At the ML-HSE06+SOC level, Si0.71875Ge0.28125/Si0.25Ge0.75 on Si(001) (remark: this method failed a lab check) shows a VBO (Si0.71875Ge0.28125 − Si0.25Ge0.75) of -0.49 eV.
At the ML-HSE06+SOC level, the interface of ZnMgSe (68.75% Zn) with SiGe (9.375% Ge), coherently strained to (110)-oriented GaAs (remark: this method failed a lab check) shows a VBO (Zn0.6875Mg0.3125Se − Si0.90625Ge0.09375) of -1.22 eV.
According to ML-HSE06+SOC, Zn0.125Cd0.875S0.5Te0.5/GaAs0.5Sb0.5 on Si0.5Ge0.5(001) (remark: this method failed a lab check) has a VBO (Zn0.125Cd0.875S0.5Te0.5 − GaAs0.5Sb0.5) of -0.77 eV.
At the ML-HSE06+SOC level, the interface of AlAsSb (25% Sb) with InGaP (87.5% In), coherently strained to (001)-oriented InAs (remark: this method failed a lab check) shows a VBO (AlAs0.75Sb0.25 − In0.875Ga0.125P) of 0.18 eV.
According to ML-HSE06+SOC, In0.1875Ga0.8125As0.25P0.5625Sb0.1875/Al0.4375Ga0.5625As on GaAs(110) (remark: this method failed a lab check) has a VBO (In0.1875Ga0.8125As0.25P0.5625Sb0.1875 − Al0.4375Ga0.5625As) of 0.32 eV.
According to ML-HSE06+SOC, the interface of In0.5625Al0.0625Ga0.375As with InAlAs (6.25% In), coherently strained to (001)-oriented AlAs0.5625Sb0.4375 (remark: this method failed a lab check) has a VBO (In0.5625Al0.0625Ga0.375As − In0.0625Al0.9375As) of 0.34 eV.
According to ML-HSE06+SOC, the interface of InAsP (18.75% P) with GaAsSb (81.25% Sb), coherently strained to (110)-oriented AlP0.375Sb0.625 (remark: this method failed a lab check) has a VBO (InAs0.8125P0.1875 − GaAs0.1875Sb0.8125) of -0.61 eV.
According to ML-HSE06+SOC, the interface of Zn0.25Mg0.75Se0.75Te0.25 with AlAsSb (43.75% Sb), coherently strained to (001)-oriented InP (remark: this method failed a lab check) has a VBO (Zn0.25Mg0.75Se0.75Te0.25 − AlAs0.5625Sb0.4375) of -1.14 eV.